Machine-learning estimates, not calculations

We ran ML-estimated r2SCAN+rVV10 on Li$_{2}$CeP$_{2}$ (0001) [P$\bar{3}$m1] on top of SrCl$_{2}$ (111) [Fm$\bar{3}$m] and found that its work of separation W$_{sep}$ is 0.2 J m-2.

When Al (111) [Fm$\bar{3}$m] on top of SrTiO$_{3}$ (110) [Pm$\bar{3}$m] is calculated with ML-estimated r2SCAN+rVV10 (remark: this method failed a lab check: work of separation), the work of separation W$_{sep}$ is 1.1 J m-2.

We ran ML-estimated r2SCAN+rVV10 on Sr(001) on LaB6(111) (calcium hexaboride structure) (remark: this method has passed no lab check, and failed one on pairs that react) and found that its work of separation W$_{sep}$ is 1.3 J m-2.

We ran ML-estimated r2SCAN+rVV10 on Pm-3m RuAl(111) on Pm-3m TbZn(111) and found that its work of separation W$_{sep}$ is 4.3 J m-2.

We ran ML-estimated r2SCAN+rVV10 on I4/mmm TaNi2(001) on Fm-3m Al(110) and found that its work of separation W$_{sep}$ is 3.9 J m-2.

We ran ML-estimated r2SCAN+rVV10 on Pm-3m TmIn3(100) on Immm Rb2PtS2(001) (remark: this method failed a lab check: work of separation) and found that its work of separation W$_{sep}$ is 0.5 J m-2.

When ZrTe (10$\bar{1}$0) [P$\bar{6}$m2] on top of Pd (111) [Fm$\bar{3}$m] is calculated with ML-estimated r2SCAN+rVV10, the work of separation W$_{sep}$ is 2 J m-2.

We ran ML-estimated r2SCAN+rVV10 on Ni$_{3}$Ge (110) [Pm$\bar{3}$m] on top of ScS (100) [Fm$\bar{3}$m] and found that its work of separation W$_{sep}$ is 2.6 J m-2.

When Tc (0001) [P6$_{3}$/mmc] on top of NbAu$_{2}$ (10$\bar{1}$0) [P6/mmm] is calculated with ML-estimated r2SCAN+rVV10, the work of separation W$_{sep}$ is 5.2 J m-2.

When Cu$_{3}$Sn (100) [Pmmn] on top of W (110) [Im$\bar{3}$m] is calculated with ML-estimated r2SCAN+rVV10, the work of separation W$_{sep}$ is 3.8 J m-2.

When C2/m Nb2Se(001) on P6/mmm ThIr5(11-21) is calculated with ML-estimated r2SCAN+rVV10, the work of separation W$_{sep}$ is 2.8 J m-2.

We ran ML-estimated r2SCAN+rVV10 on PdGa (100) [P2$_{1}$3] on top of ZnSb$_{2}$O$_{6}$ (100) [P4$_{2}$/mnm] (remark: this method failed a lab check: work of separation) and found that its work of separation W$_{sep}$ is 1.6 J m-2.

We ran ML-estimated r2SCAN+rVV10 on I4/mmm TiH2(101) on P63/mmc SrIn2P2(0001) (remark: this method failed a lab check: work of separation) and found that its work of separation W$_{sep}$ is 1.6 J m-2.

When NbRh$_{3}$ (110) [Pm$\bar{3}$m] on top of NdB$_{3}$O$_{6}$ (10$\bar{1}$) [C2/c] is calculated with ML-estimated r2SCAN+rVV10 (remark: this method failed a lab check: work of separation), the work of separation W$_{sep}$ is 1.3 J m-2.

When IrGe$_{4}$ (10$\bar{1}$1) [P3$_{1}$21] on top of YbIn (110) [Pm$\bar{3}$m] is calculated with ML-estimated r2SCAN+rVV10, the work of separation W$_{sep}$ is 1.9 J m-2.

When Pd$_{2}$B (110) [Pnnm] on top of TbAsO$_{4}$ (100) [I4$_{1}$/amd] is calculated with ML-estimated r2SCAN+rVV10 (remark: this method failed a lab check: work of separation), the work of separation W$_{sep}$ is 0.8 J m-2.